Surrogate-model predictions

ML-r2SCAN+rVV10 run on Hf2Ge(101) on a Na2Se(111) substrate (remark: this method failed a lab check: work of separation) finished: interface separation energy = 0.72 J/m^2
ML-r2SCAN+rVV10 run on Pm-3m NbIr3(111) on I4/mcm Zr2Ni(110) finished: interface separation energy = 5.45 J/m^2
ML-r2SCAN+rVV10 run on Al(111) on Sn-ended Ti2SnC(0001) (211 MAX structure) (remark: this method has passed no lab check, and failed one on pairs that react) finished: work of interfacial separation per unit area = 1.72 J/m^2
ML-r2SCAN+rVV10 run on I-42m V3S(100) on Cmcm YGe(010) finished: interface separation energy = 2.66 J/m^2
ML-r2SCAN+rVV10 run on TiB2(0001) on a VB2(10-11) substrate finished: interface separation energy = 5.22 J/m^2
ML-r2SCAN+rVV10 run on Cr(110) on a Si2N2O(110) substrate (remark: this method failed a lab check: work of separation) finished: interface separation energy = 2.39 J/m^2
ML-r2SCAN+rVV10 run on RhSi(110) on a CaBr2(110) substrate (remark: this method failed a lab check: work of separation) finished: interface separation energy = 0.3 J/m^2
ML-r2SCAN+rVV10 run on P-6m2 MoC(10-10) on I4/mmm Y2BiO2(103) finished: interface separation energy = 1.59 J/m^2